A fitted model's guesses for real and hypothetical materials (not simulated directly):

- Ta32B31 in Pm-3m, (110) surface: ML-r2SCAN r²SCAN adsorption energy of NH3 -1.50 eV
- amorphous Na0.51Si0.49O1.235: ML-r2SCAN (remark: a learned potential made the glass) static relative permittivity ε_r 6.02